According to ML-HSE06, the HgSr7Te7 (001) surface [P4/nmm, tetragonal] (from the bulk band edges) has a VBM depth below vacuum of 4.75 eV. At the ML-r2SCAN level, the RuSb/a-SiO2 interface (remark: a learned potential made the glass; this method failed a lab check) shows an effective work function (EWF) of 4.47 eV. According to ML-r2SCAN with HSE06 band edges, S vacancy in BaS8 [C2] (remark: further charges may be stable) has an E(0/−) - E_VBM of 2.00 eV. At the ML-r2SCAN level, Co3FeSi8 [Cmmm, orthorhombic] shows a G-modulus of 96 GPa. At the ML model of the study of adsorption in HSE06+D4 (starting from r2SCAN's structures) level, the InAg2Ge (0001) surface [P6_3/mmc, hexagonal] shows a HSE06+D4 adsorption energy of hydrogen of 0.19 eV. According to ML-r2SCAN, the Rh2PtY (010) surface [Cmcm, orthorhombic] has an electron work function of 4.19 eV. At the ML-r2SCAN level, amorphous Al0.86La0.09Ba0.05O1.475 (remark: a learned potential made the glass) shows a static dielectric constant of 10.2. At the ML-HSE06 level, SnSe6 [P-1, triclinic] shows a predicted E_gap of 1.11 eV. According to ML-r2SCAN, potassium nitrate-III has a formation energy of -1.04 eV per atom. According to ML-r2SCAN, the PtPd4CuCa2 (02-21) surface [R-3m, rhombohedral] has an electron work function of 3.57 eV. According to ML-r2SCAN, amorphous Ge0.61Mg0.39OxNy (N/(N+O) = 0.19) (remark: a learned potential made the glass) has a formation energy of -2.06 eV per atom. At the ML-r2SCAN level, MnCo2Ir [P4mm] (remark: without LO-TO splitting) shows a highest phonon wavenumber at q = 0 (without LO–TO splitting) of 270 cm⁻¹. According to an ML model of a learned potential, amorphous Sb15Ge6Te74S5 has a ρ of 5.73 g/cm³. According to ML-r2SCAN, a neutral vacancy on the Ta sublattice (V_Ta) in Ta2Sc3S10 [P-1, triclinic] (Ta-rich conditions) has an E_form of 6.23 eV. At the ML-r2SCAN+D3 level, amorphous Ge27Sb11Se19Si18Te25 (remark: a learned potential made the glass) shows a predicted Eg excluding tail states of 1.20 eV. According to ML-r2SCAN+rVV10, a BaPdS2(010) (Cmcm)/Ta5Si3(110) (I4/mcm) stack (remark: this method failed a lab check) has an interface separation energy of 2.57 J m⁻². At the ML-r2SCAN with HSE06 band edges level, Nb on Hf's site in Hf3GeO8 [I-42m] (remark: further charges may be stable) shows an E(+/0) - E_VBM of 3.74 eV. At the ML-HSE06+SOC level, the Ga0.5625In0.4375As/Ga0.625In0.375As interface, coherently strained to (001)-oriented GaAs (remark: this method failed a lab check) shows a conduction band step from In0.4375Ga0.5625As to In0.375Ga0.625As of 0.01 eV. According to ML-r2SCAN+rVV10 with HSE06 band edges, P63mc ZnO(10-10) on R-3m GeSb2Te4(0001) has a valence band step from GeSb2Te4 to ZnO of -1.65 eV. According to ML-r2SCAN+rVV10, a KNdTe2(10-14) (R-3m)/MnF2(100) (P4_2/mnm) stack (remark: this method failed a lab check) has an interface separation energy of 0.64 J m⁻². According to ML-r2SCAN+rVV10 with HSE06 band edges, Cd(0001) on ZrO2(101) (tetragonal zirconia structure) has an Ec − EF at the interface of 1.18 eV. According to ML-r2SCAN+rVV10, AuMgAlSiTe4 [I-4, tetragonal] has a G-modulus of 15.0 GPa. According to ML-r2SCAN+rVV10 with HSE06 band edges, a vacancy on the N sublattice (V_N) in InAlN2 [P-3, trigonal] (remark: further charges may be stable) has an E(0/−) - E_VBM of 2.74 eV. According to ML-r2SCAN+U, Mn2(TeO3)Br2 [P-4m2] has an electron effective mass m* of 2.03 m₀. At the ML-HSE06 level, Ti2In6O13 [R-3, rhombohedral] shows an electronic dielectric constant of 4.49. At the ML-HSE06 level, substitutional N on the S site (N_S) in Ge2SiS4 [P2_1/c, monoclinic] (remark: further charges may be stable) shows an E(+/0) - E_VBM of 0.59 eV. At the ML-r2SCAN+rVV10 level, Bi3Te3S [C2/m, monoclinic] shows a G-modulus of 10.5 GPa. At the ML-r2SCAN+U+rVV10 level, Ni3Cr2ICl9 [P2_1/c, monoclinic] shows a hole eff. mass of 8.8 m₀. According to ML-r2SCAN, a neutral Mo vacancy in Mo4As7P [C2/m] (Mo-rich) has an E_form of 2.58 eV. According to ML-r2SCAN, the HfCrCuS4 (1-20) surface [P1, triclinic] (from the bulk band edges) has a VBM depth below vacuum of 5.62 eV. At the ML-r2SCAN level, Hf6Cu5Tc4Ag5 [R3c] shows a plasma energy of 2.44 eV. According to ML-r2SCAN, Pt6Mn2Th3Nd7 [Fmm2, orthorhombic] has a plasma energy of 1.87 eV.